Estimates, from a fitted model

# ML-estimated electronic dielectric constant; ML-estimated band gap [eV]; ML-estimated shear modulus G [gigapascals]; ML-estimated thermal conductivity [W m⁻¹ K⁻¹]
Sc$_{12}$Ge$_{5}$Se$_{2}$S$_{24}$ 7.0 1.87 30.2 1.72
In4SnPb4Se11 14.4 0.94 20.4 0.481
titanium nitride fluoride 6.5 2.06 76 7.3
Pd$_{2}$LiBr$_{5}$ 5.2 1.52 8.7 1.34
MnBi$_{0.1}$Sb$_{1.9}$Te$_{4}$ 30.2 0.17 16.8 1.14
Fe$_{2.85}$O$_{3.88}$S$_{0.12}$ 6.2 1.10 52 4.58
SrEr2CuO5 4.29 2.32 70 2.37
K$_{7}$PO$_{6}$ (space group #198) 2.39 3.77 13.9 1.17
Fe$_{12}$Ba$_{2}$Mg$_{2}$S$_{22}$ 8.7 0.50 22.1 2.75
Li3MnB3W4O19 3.86 2.73 46.9 2.77
CuI$_{0.5}$Cl$_{1.5}$ 4.75 1.89 7.8 1.07
CaMo0.9W0.1O4 3.79 4.37 37.4 3.42
CoMnPr$_{2}$O$_{6}$ 5.6 1.22 67 2.59
Ca3Al2Sb4 10.6 0.97 25.0 2.01
SrNd$_{2}$O$_{4}$ 4.17 4.87 55 1.92
Mg3Si3Ag6P8 11.6 1.28 30.4 1.35
MgSm2O4 4.08 5.15 80 3.02
Fe$_{12}$Mg$_{2}$Sr$_{2}$O$_{22}$ 4.83 1.98 57 4.84
Y$_{3}$Au$_{0.2}$Cu$_{0.8}$O$_{6}$ 4.57 2.04 65 3.64
Hf0.3Zr0.7NCl 5.1 2.75 31.7 5.3
Zn$_{4}$Sm$_{4}$Na$_{2}$Ge$_{3}$O$_{17}$ 3.50 4.33 48.0 2.16
Eu$_{0.67}$Ba$_{0.33}$O 6.4 1.42 48.6 1.87
Ag$_{2}$Ti$_{4}$O$_{9}$ (space group #12) 5.2 2.75 44.9 2.17
AlMg$_{3}$As$_{3}$ 8.3 1.56 28.9 2.74
Sr$_{3}$Sb$_{4}$ (space group #220) 12.9 0.49 20.8 1.06
Ti$_{0.2}$Zr$_{0.8}$S$_{2}$ 9.1 1.28 25.5 3.89
HgBrF 4.14 2.97 11.8 0.66
Rb2CrBr5 3.27 1.95 6.7 0.64
Nb$_{2}$ZrSr$_{6}$Na$_{2}$O$_{14}$ 3.71 4.13 55 1.25
Al$_{2}$CaNa$_{6}$F$_{14}$ 1.78 10.14 27.1 1.94
TcF4 2.78 2.48 19.4 2.76
NiCdI$_{4}$ 5.3 2.17 9.5 0.83